Machine-learning estimates, not calculations

With estimated HSE06, we obtain for Na on Si's site next to Sn on Si's site in β-Si3N4 a binding energy of the pair in charge state 0 of 0.34 eV.
With surrogate HSE, we obtain for diffusion of Si-site vanadium via Si vacancies in 3C-silicon carbide in F-43m, cubic (charge state +2) a migration barrier of 6.43 eV.
Calculations on the nearest-neighbour configuration of the Mo vacancy and interstitial O in 2H-MoS2 with ML-estimated HSE06 (remark: shallow levels aren't counted) yield an energy of the 0/-1 transition above the valence band top of 0.4 eV.
With ML-predicted HSE06, we obtain for migration of interstitial Li in WS2 in P63/mmc (bulk 2H, charge +1) a migration barrier of 0.53 eV.
With surrogate HSE06, we obtain for a nearest-neighbor pair of the In vacancy and Hf in place of one In atom in bixbyite In2O3 in Ia-3 (remark: shallow levels aren't counted) a thermodynamic +1/-2 level above the valence band of 1.74 eV.
With ML-HSE06, we obtain for arsenic on the indium site paired with selenium substituting for phosphorus in ZB InP a binding energy (positive if they attract) (As_In(0) + Se_P(+1) → As_In–Se_P(+1)) of 0.59 eV.
Calculations on As replacing a Si atom next to a Li_i interstitial in α-quartz SiO2 in P3221 with surrogate HSE06 (remark: shallow levels aren't counted) yield a transition level above valence band (0/-2) of 7.29 eV.
With surrogate HSE06, we obtain for the nearest-neighbour configuration of a single Ni atom replacing Ge and a single H atom replacing Ge in germanium (remark: shallow levels aren't counted) a ε(-1/-2) above the valence band maximum of 0.07 eV.